These calculated values have been blurred a little, so none is exact

When interstitial Li directly beside substitutional Zr on the Hf site in monoclinic HfO2 is calculated with approximate HSE06 (remark: some electrons of Zr_Hf–Li_i(0) may be the host's own; some electrons of Zr_Hf–Li_i(-1) may be the host's own), the 0/-1 level, VBM-referenced is 5.27 eV.

When a single Ga atom replacing Cd paired with H at an interstitial site at nearest-neighbour distance in zinc-blende CdTe (F-43m) is calculated with approximate HSE06, the binding energy, neutral complex from neutral partners is 1.32 eV.

When a complex of Li at a site normally held by Ga and substitutional N on the O site at nearest-neighbour separation in monoclinic Ga2O3 is calculated with approximate HSE06, the (+3/+2) level measured from the valence band maximum is 2.13 eV.

When interstitial F next to interstitial O in SiGe, ordered as zinc blende (the real alloy is random) is calculated with approximate HSE06 (remark: F_i can rearrange into a lower defect), the association energy for F_i(-1) + O_i(0) → F_i–O_i(-1) is 0.73 eV.

We ran approximate HSE06 on Se at a Si site beside a Bi atom occupying a Si site in diamond cubic Si and found that its binding energy of the +1 complex is 0.96 eV.

We ran approximate HSE06 on substitutional Ta on the Zr site adjacent to substitutional Y on the Zr site in monoclinic ZrO2 and found that its binding energy for all-neutral constituents is 4.16 eV.

When B at a Si site next to Sn replacing a Si atom in α-quartz SiO2 is calculated with approximate HSE06, the neutral binding energy is -0.14 eV.

We ran approximate HSE06 on interstitial Ni carrying total charge +2 in rhombohedral LaAlO3 (remark: At the highest saddle the closed shell isn't the lowest electronic state; If the spin changes on the way, to 2 unpaired electrons, the barrier in r2SCAN could be as low as 2.36 eV; If the spin changes on the way, to 2 unpaired electrons, the barrier in HSE06 could be as low as 2.08 eV) and found that its diffusion barrier (along [1 2 -1]) is 3.01 eV.